A fitted model's guesses for real and hypothetical materials.

Ta$_{2}$Se$_{3}$(10$\bar{1}$)/orthorhombic barium titanate (100) stack | ML-r²SCAN+rVV10 with HSE06 band edges (remark: this method failed a lab check) | electron barrier 0.91 eV
NaCaBO$_{3}$ in Pc | ML-r²SCAN | predicted band gap 4.56 eV
monolayer PtTe2 on IrTe2 | ML-r²SCAN+rVV10 | unrelaxed work of separation 0.53 J/m²
NbAg2MoPd6Pt6 in P4/mmm, (001) surface | ML-r²SCAN | work function 4.48 eV
CaThO$_{3}$ in P$\bar{4}$2m | ML-r²SCAN | bulk modulus 119 GPa
Cmcm SrSn(010) on F-43m GaAs(100) | ML-r²SCAN+rVV10 (remark: this method failed a lab check) | work of separation 1.10 J/m²
(110) Mg$_{8}$Co surface in I4/mmm | ML-r²SCAN | surface energy 0.75 J/m2
NbPt$_{6}$Zn in P4/mmm | ML-r²SCAN | formation energy -0.61 eV/atom
Cs$_{3}$Al$_{3}$OSe$_{4}$S in P$\bar{1}$, temperature: 300 | ML-r²SCAN | mean lattice thermal conductivity with one isotope of each element at 300 K by the Boltzmann equation in r2SCAN 0.44 W/(m K)
(100) Sr$_{2}$Pd$_{2}$Al surface in C2/c | ML-r²SCAN | work function 2.64 eV
1L-WSi$_{2}$N$_{4}$ supported on nickel monoaluminide (110) | ML-r²SCAN+rVV10 | unrelaxed work of separation 0.34 J/m²
bilayer NbRuTe$_{4}$ | ML-r²SCAN+rVV10 (remark: this method failed a lab check) | work of separation 0.372 J/m²
P6/mmm YSi2(11-20) on Fd-3m Si(111) | ML-r²SCAN+rVV10 (remark: this method failed a lab check) | work of separation 2.01 J/m²
(105) Co$_{3}$As$_{3}$Ru$_{2}$ surface in I4$_{1}$md | ML-GGA-PBEsol | surface energy 1.54 J/m2
Eu$_{3}$Rh$_{13}$B$_{2}$ in P3 | ML-r²SCAN | predicted band gap 0.00 eV
Cu2Te5 in C2/m | ML-r²SCAN+rVV10 | predicted band gap 0.00 eV